Surrogate-model predictions

Within estimated HSE06, Si on Ge's site next to interstitial Be in diamond-cubic Ge in Fd-3m (remark: shallow levels aren't counted) is found to have an E(2+/0) - E<sub>VBM</sub> of 0.24 eV.